Machine-learning estimates, not calculations

hexagonal NiSb (10-11) on a cubic AlAs (100) substrate; surrogate r2SCAN+rVV10 (remark: this method failed a lab check: work of separation); interface separation energy: 1.87 J/m²
orthorhombic RuB2 (100) on a cubic HfB12 (111) substrate; surrogate r2SCAN+rVV10; interface separation energy: 4.68 J/m²
cubic CrN (100) on an orthorhombic FeSe2 (101) substrate; surrogate r2SCAN+rVV10; interface separation energy: 0.86 J/m²
trigonal MgBr2 (0001) on a cubic PbTe (111) substrate; surrogate r2SCAN+rVV10; interface separation energy: 0.16 J/m²
tetragonal PbTiO3 (100) on a PuBr3-type DyCl3 (001) substrate; surrogate r2SCAN+rVV10; interface separation energy: 0.32 J/m²
γ′-Cu3Al (100) on a tetragonal Ba4As2O (101) substrate; surrogate r2SCAN+rVV10 (remark: this method failed a lab check: work of separation); interface separation energy: 1.13 J/m²
orthorhombic Mo2C (101) on a rhombohedral Sr2NBr (0001) substrate; surrogate r2SCAN+rVV10 (remark: this method failed a lab check: work of separation); interface separation energy: 0.7 J/m²
CrB-type NiB (010) on a bcc Li (111) substrate; surrogate r2SCAN+rVV10; interface separation energy: 2.31 J/m²
hexagonal PtSn (10-10) on a hcp Lu (10-10) substrate; surrogate r2SCAN+rVV10; interface separation energy: 3.35 J/m²
antifluorite Rh2P (100) on a β-Mo2N (101) substrate; surrogate r2SCAN+rVV10; interface separation energy: 5.29 J/m²
tetragonal TaO2 (110) on a trigonal SrZn2P2 (0001) substrate; surrogate r2SCAN+rVV10 (remark: this method failed a lab check: work of separation); interface separation energy: 1.05 J/m²
Pm-3m SrTl(110) on F-43m InP(110); surrogate r2SCAN+rVV10 (remark: this method failed a lab check: work of separation); interface separation energy: 1.5 J/m²